Machine-learning estimates, not calculations

Li(100)/rhombohedral LaAlO₃(112̄0) by ML-r2SCAN+rVV10 (remark: this method failed a lab check: work of separation) -> work of separation 1.21 J/m²
TaSi₂(0001)/PtSn₂(111) by ML-r2SCAN+rVV10 -> work of separation 2.05 J/m²
Mo₂N(100)/In(101) by ML-r2SCAN+rVV10 -> work of separation 2.04 J/m²
LaRh(001)/Sn(110) by ML-r2SCAN+rVV10 -> work of separation 2.35 J/m²
Sb(0001) on Y₂Si₂O₇(111) by ML-r2SCAN+rVV10 (remark: this method failed a lab check: a work of adhesion's change between two substrates) -> work of separation 0.35 J/m²
LaBO₃(101)/Ba₃W₂O₉(011̄2) by ML-r2SCAN+rVV10 -> work of separation 0.77 J/m²
RuB₂(110)/ScPtSb(110) by ML-r2SCAN+rVV10 (remark: this method failed a lab check: work of separation) -> work of separation 2.54 J/m²
NiSi(001)/LuMg(110) by ML-r2SCAN+rVV10 -> work of separation 3.13 J/m²
CuAl(112̄)/SnTe(110) by ML-r2SCAN+rVV10 (remark: this method failed a lab check: work of separation) -> work of separation 1.09 J/m²
Im-3m Mo(110) on R-3m RbHoS2(0001) by ML-r2SCAN+rVV10 (remark: this method failed a lab check: work of separation) -> work of separation 0.3 J/m²
Cu(001) on Al-ended Ti2AlC(0001) (211 MAX structure) by ML-r2SCAN+rVV10 (remark: this method has passed no lab check, and failed one on pairs that react) -> work of separation 3.36 J/m²
Immm V3B4(112) on P63/mmc Ti2GaC(0001) by ML-r2SCAN+rVV10 -> work of separation 5.13 J/m²